BaGeMg (space group Pnma, No. 62), Mg_i by ML-HSE (remark: further charges may be stable) => trap level Et − Ev (+1/0) 0.24 eV
SrAlO(BO3) (space group Ccc2), Sr vacancy by ML-r2SCAN with HSE06 band edges (remark: further charges may be stable) => trap level Et − Ev (+1/0) 1.01 eV
orthorhombic Ca2Sn, Li_i by ML-HSE (remark: further charges may be stable) => trap level Et − Ev (+1/0) 0.37 eV
Al3BiP4 (space group P-43m, No. 215), Al_i by ML-r2SCAN with HSE06 band edges (remark: further charges may be stable) => trap level Et − Ev (+1/0) 1.14 eV
Co2Cu2Ge3S12 (space group P21, No. 4), H_i by ML-HSE (remark: further charges may be stable) => trap level Et − Ev (+1/0) 0.90 eV
O4WZn2 (space group C2/c, No. 15), Co_Zn by ML-r2SCAN with HSE06 band edges (remark: further charges may be stable) => trap level Et − Ev (+1/0) 0.23 eV
Ca2O4Ti (space group Pnma, No. 62), vanadium dopant on a titanium site by ML-r2SCAN with HSE06 band edges (remark: further charges may be stable) => trap level Et − Ev (+1/0) 3.77 eV
ZnSn2SiO5 (space group P212121), O vacancy by ML-HSE (remark: further charges may be stable) => trap level Et − Ev (+1/0) 1.12 eV
InP (space group F-43m, No. 216), v_In by ML-r2SCAN with HSE06 band edges (remark: further charges may be stable) => trap level Et − Ev (+1/0) 1.03 eV
ordered AlAs0.8P0.2 (space group I-4m2, No. 119), As_i by ML-r2SCAN+rVV10 with HSE06 band edges (remark: further charges may be stable) => trap level Et − Ev (+1/0) 1.01 eV
ordered In0.875Ga0.125As (space group F-43m, No. 216), As_Ga by ML-DD-RSH-CAM (remark: further charges may be stable) => trap level Et − Ev (+1/0) 0.41 eV
CaO3Ti (space group Pnma, No. 62), H_i by ML-HSE (remark: further charges may be stable) => trap level Et − Ev (+1/0) 3.92 eV
CaTiN2 (space group R-3m), interstitial N by ML-r2SCAN with HSE06 band edges (remark: further charges may be stable) => trap level Et − Ev (+1/0) 0.53 eV
Ac2Mo2O9 (space group P-1), interstitial H by ML-DD-RSH-CAM (remark: further charges may be stable) => trap level Et − Ev (+1/0) 4.02 eV
In2GeSe (space group I-42d), Sn on In's site by ML-HSE (remark: further charges may be stable) => trap level Et − Ev (+1/0) 0.48 eV
AgAlCd2Te4 (space group I-42m, No. 121), Si_Al by ML-HSE (remark: further charges may be stable) => trap level Et − Ev (+1/0) 1.59 eV
ordered MgSn0.5Si0.5As2 (space group I-4, No. 82), vanadium dopant on a tin site by ML-r2SCAN+rVV10 with HSE06 band edges (remark: further charges may be stable) => trap level Et − Ev (+1/0) 0.19 eV
PuRb2Se3 (space group C2/m, No. 12), Pu_i by ML-HSE (remark: further charges may be stable) => trap level Et − Ev (+1/0) 1.36 eV
MgSnN2 (space group Pna21), interstitial H by ML-r2SCAN with HSE06 band edges (remark: further charges may be stable) => trap level Et − Ev (+1/0) 2.27 eV
CaS3Zr (space group Pnma, No. 62), F_S by ML-r2SCAN with HSE06 band edges (remark: further charges may be stable) => trap level Et − Ev (+1/0) 2.05 eV
O4SnTi (space group I41md, No. 109), H_i by ML-r2SCAN with HSE06 band edges (remark: further charges may be stable) => trap level Et − Ev (+1/0) 3.19 eV
Ag3AlSe2 (space group I4132), substitutional Sm impurity at the Ag site by ML-HSE (remark: further charges may be stable; 4f levels left out) => trap level Et − Ev (+1/0) 0.66 eV
Al2GaN3 (space group Cm, No. 8), La_Al by ML-r2SCAN with HSE06 band edges (remark: further charges may be stable) => trap level Et − Ev (+1/0) 0.59 eV
monoclinic Nb2O6Sr, H_i by ML-HSE (remark: further charges may be stable) => trap level Et − Ev (+1/0) 4.17 eV
stannite-type Ag2GeSe4Zn, Al_Ge by ML-r2SCAN with HSE06 band edges (remark: further charges may be stable) => trap level Et − Ev (+1/0) 0.01 eV
InGa2As3 (space group Cmc21), In vacancy by ML-r2SCAN+rVV10 with HSE06 band edges (remark: further charges may be stable) => trap level Et − Ev (+1/0) 0.34 eV
BS3Tl3 (space group P21/m, No. 11), F_S by ML-r2SCAN+rVV10 with HSE06 band edges (remark: further charges may be stable) => trap level Et − Ev (+1/0) 1.58 eV
Gd2O3 (space group R-3, No. 148), Cr_Gd by ML-r2SCAN with HSE06 band edges (remark: further charges may be stable) => trap level Et − Ev (+1/0) 1.90 eV
Na4P4SiSr2 (space group Cc, No. 9), v_Sr by ML-r2SCAN+rVV10 with HSE06 band edges (remark: further charges may be stable) => trap level Et − Ev (+1/0) 0.26 eV
SrAu2O4 (space group I41/a), N on O's site by ML-r2SCAN with HSE06 band edges (remark: further charges may be stable) => trap level Et − Ev (+1/0) 0.44 eV
B2BaSe4 (space group Cccm, No. 66), v_Se by ML-HSE (remark: further charges may be stable) => trap level Et − Ev (+1/0) 1.57 eV
GaNaO2 (space group R-3m, No. 166), Na_i by ML-HSE (remark: further charges may be stable) => trap level Et − Ev (+1/0) 5.21 eV